Rough figures, taken from calculations and perturbed at random

When Lu on Hf's site next to Si on Hf's site in monoclinic HfO2 [P21/c] is calculated with approximate hybrid DFT (HSE06), the binding energy (positive if they attract) (Fermi level at mid-gap) is 0.92 eV.